# Surrogate-model predictions (not simulated directly)

ZnS/Si0.59375Ge0.40625 on Si(001)
functional: ML-HSE06 + SOC
remark: this method failed a lab check
hole barrier from the first layer into the second: -1.63 eV

MnSn7O16 in Pmm2
functional: ML-r2SCAN
shear modulus: 103 GPa